ML estimates

When Mg₇FeO₈ (Fm3̄m) is calculated with ML-r2SCANh, the E_f is -2.8 eV/atom.